ML-r2SCAN+D3 predicts that non-crystalline GaSeS (atomic ratio Ga:Se:S = 4:86:10) (remark: a learned potential made the glass) has a per-atom formation energy of 0.0 eV/atom.